Crystal  Space group  Case  Functional  Remark  Result
Na2NpGeO6  P42/m  -  ML-DFT-r2SCAN  -  static dielectric constant 10
ZnCu7Bi2Cl14F8  Pmmm  -  ML-DFT-HSE06  -  predicted band gap 2.9 eV
CrCo3(110)  Fm-3m  -  ML-DFT-r2SCAN  -  work function 4.6 eV
SiS4  P-4c2  -  ML-DFT-r2SCAN  -  static dielectric constant 5.4
CsNaSeO4  Pnma  -  ML-DFT-r2SCAN  -  mean electron effective mass 0.5 electron masses
Y2HfGeN2  P63/mmc  -  ML-DFT-r2SCAN  -  formation energy -1.5 eV per atom
amorphous As0.06Sb0.32Se0.62  -  -  ML-r²SCAN with HSE06's shift  a learned potential made the glass; this method failed a lab check  predicted Tauc gap 1.4 eV
Mg3BeS4  P-43m  -  ML-DFT-r2SCAN  -  bulk modulus 67 GPa
Mn5Te4  P4mm  -  ML-DFT-r2SCAN  -  shear modulus 14 GPa
CsIr(PO4)2  I222  -  ML-DFT-r2SCAN  -  static dielectric constant 10
LiGaTeO6  P-31c  -  ML-DFT-HSE06  -  predicted band gap 3.6 eV
Y in hcp Co at 900 K  -  -  ML-DFT-r2SCAN  -  free energy of segregation to grain boundaries -1.3 eV
Rb3MgGa2BTe7  I4/mcm  -  ML-r²SCAN+rVV10  -  shear modulus 13 GPa
LuZr3(110)  Pm-3m  -  ML-DFT-r2SCAN  -  work function 3.4 eV
Mg2ZnGa2Sn3P8(01-1)  P-1  from the bulk band edges  ML-r²SCAN+rVV10  -  ionization potential 5.4 eV
CoW12O15F12  P-1  -  ML-r²SCAN+U  -  predicted band gap 1.3 eV